Surrogate-model predictions

Compound & Space group & Case & Method & Remark & Result \\
\hline
wurtzite AlN & - & -4 state of vacancy-assisted Cd on Al sites (with V_Al) & ML-estimated HSE06 & - & diffusion barrier 2.41 eV \\
monoclinic HfO2 & - & complex of Mg substituting for Hf and a Mo atom occupying a Hf site & surrogate HSE06 & shallow levels aren't counted & (+2/0) level measured from the valence band maximum 0.87 eV \\
AlAs & - & interstitial Ni [+1], zinc-blende & surrogate HSE06 & - & activation energy for migration 0.34 eV \\
cubic Y2O3 & Ia-3 & nearest-neighbour configuration of a single C atom replacing Y and the F interstitial & surrogate HSE06 & - & binding energy (positive if they attract) (C_Y(+2) + F_i(+1) → C_Y–F_i(+3)) 0.8 eV \\
rutile GeO2 & P42/mnm & Ga on Ge's site next to interstitial F & surrogate HSE06 & shallow levels aren't counted & (+1/0) level measured from the valence band maximum 0.08 eV \\
3C-SiC & - & F substituting for C next to Ga on the C site & ML-predicted HSE06 & shallow levels aren't counted & transition level above valence band (+2/+1) 1.15 eV \\
bulk 2H-MoS2 & - & Si on the Mo sublattice next to a single I atom replacing S & estimated HSE06 & - & binding energy (attraction positive) for I_S(+1) + Si_Mo(-1) → I_S–Si_Mo(0) 0.7 eV \\
HfZrO4 & Pc & complex of Ge substituting for Hf and substitutional Ti on the Zr sublattice, an ordered alloy & estimated HSE06 & - & binding energy for Ge_Hf(+1) + Ti_Zr(0) → Ge_Hf–Ti_Zr(+1) 0.24 eV \\
m-ZrO2 & - & Nb on Zr's site next to interstitial Be & surrogate HSE06 & shallow levels aren't counted & transition level below conduction band (+3/+2) 1.83 eV \\
beta-Si3N4 & P63/m & Ag at a Si site paired with B on the Si site & ML-HSE06 & shallow levels aren't counted & -1/-2 level relative to the VBM 1.68 eV \\
theta-Al2O3 & - & La replacing an Al atom next to a Mo atom occupying an Al site & ML-estimated HSE06 & - & binding energy (positive if they attract) (Fermi level at the conduction band's bottom) 0.49 eV \\
zinc-blende InP & - & substitutional Ga on the P site directly beside a single P atom replacing In & estimated HSE06 & - & stabilization energy of the pair in Ga_P(-1) + P_In(+2) → Ga_P–P_In(+1) 1.73 eV \\
β-Ga2O3 & - & As_O substitutional defect and one Cl atom in place of a host O atom on neighbouring sites & estimated HSE06 & - & stabilization energy of the pair in As_O(+3) + Cl_O(+1) → As_O–Cl_O(+4) -0.62 eV \\
hafnon, HfSiO4 & - & P(i)^+3 & surrogate r2SCAN & - & migration barrier 1.74 eV \\
diamond cubic elemental silicon & - & substitutional palladium complexed with a vanadium interstitial & ML-estimated HSE06 & - & E$_{bind}$ (neutral pair from neutral constituents, > 0 is attractive) 1.6 eV \\
wurtzite GaN & - & complex of a Ca_Ga substitution and Cl replacing a N atom & ML-estimated HSE06 & - & reaction energy gain for Ca_Ga(-1) + Cl_N(+2) → Ca_Ga–Cl_N(+1) 1.3 eV \\